Estimates for ideal, clean interfaces

Calculations on R-3c GaF3(01-12) on Pnma GdAlO3(001) with ML-r2SCAN+rVV10 yield a work of separation of 2.24 J/m2.
Calculations on P63/mmc Re(0001) on Pnnm InS(010) with ML-r2SCAN+rVV10 (remark: this method failed a lab check: work of separation) yield a work of separation of 2.75 J/m2.
With ML-r2SCAN+rVV10, we obtain for the trigonal silver subfluoride (01-11)/tetragonal Na₂HgO₂(001) interface (remark: this method failed a lab check: work of separation) a work of separation of 0.47 J/m2.
With ML-r2SCAN+rVV10, we obtain for the cubic copper(100)/cubic lanthanum dihydride (111) interface a work of separation of 1.93 J/m2.
Calculations on the cubic Ti₃InN(110)/cubic platinum(110) interface with ML-r2SCAN+rVV10 yield a work of separation of 6.59 J/m2.
With ML-r2SCAN+rVV10, we obtain for the tetragonal CuAu(101)/cubic ruthenium aluminide (100) interface a work of separation of 3.49 J/m2.
Calculations on R-3m PdCoO2(0001) on Fd-3m Ca2Ta2O7(110) with ML-r2SCAN+rVV10 (remark: this method failed a lab check: work of separation) yield a work of separation of 1.2 J/m2.
With ML-r2SCAN+rVV10, we obtain for the hexagonal NbAu₂(11-20)/cubic sodium(100) interface a work of separation of 1.62 J/m2.